Estimated by a model fitted to DFT

[ML-predicted HSE06] sapphire (Al₂O₃), defect pair of a Be dopant on an Al site and a Na interstitial: complex binding energy (neutral defects, isolated defects minus complex) = 7.84 eV
[ML-predicted HSE06] zinc-blende GaAs in F-43m, Sn on Ga's site next to Ta on Ga's site: complex binding energy (neutral defects, isolated defects minus complex) = 0.09 eV
[estimated HSE06] low quartz (SiO₂), defect pair of a Sc dopant on a Si site and a Li interstitial: complex binding energy (EF at the VBM, isolated defects minus complex) = 0.27 eV
[surrogate HSE06] bixbyite In₂O₃ in Ia3̄, defect pair of a Ca dopant on an In site and a vacant O site: complex binding energy ((Ca_In–Va_O)²⁺ formed from Ca_In⁰ + Va_O²⁺, isolated defects minus complex) = 0.47 eV
[ML-predicted HSE06] α-GaN, defect pair of a Ta dopant on a Ga site and a Zn dopant on a Ga site: complex binding energy ((Ta_Ga–Zn_Ga)⁰ formed from Ta_Ga¹⁺ + Zn_Ga¹⁻, isolated defects minus complex) = 0.65 eV
[ML-estimated HSE06] rhombohedral LaAlO3 in R-3c, Ag on Al's site next to Ga on La's site: complex binding energy ((Ag_Al–Ga_La)¹⁺ formed from Ag_Al¹⁺ + Ga_La⁰, isolated defects minus complex) = 0.88 eV
[ML-estimated HSE06] HfZrO4 in Pc, Se on O's site next to Si on Zr's site, an ordered alloy: complex binding energy ((Se_O–Si_Zr)⁴⁺ formed from Se_O⁴⁺ + Si_Zr⁰, isolated defects minus complex) = 2.63 eV
[ML-HSE06] beta-Ga2O3 in C2/m, Fe on Ga's site next to Si on Ga's site: complex binding energy (neutral defects, isolated defects minus complex) = 0.86 eV